Rough figures, taken from calculations and perturbed at random

Ge in Fd-3m, K migration by the interstitial mechanism, diamond-cubic, charge +1
functional: approximate r2SCAN
rate-limiting migration barrier (in all three dimensions): 1.55 eV